Estimates for ideal, clean interfaces

- TbMg(111)/In(001) junction: ML-predicted r²SCAN+rVV10 work of separation 2.2 J m-2
- Cr₂O₃(011̄2)/MgTa₂O₆(101) junction: ML-predicted r²SCAN+rVV10 work of separation 1.5 J m-2
- Im-3m Li(111) on P-3m1 MgBe2N2(0001): ML-predicted r²SCAN+rVV10 (remark: this method failed a lab check: work of separation) work of separation 0.5 J m-2
- TiAlN₂(001) [rock salt (100)]/RuTe₂(100) junction: ML-predicted r²SCAN+rVV10 (remark: this method failed a lab check: work of separation) work of separation 1.6 J m-2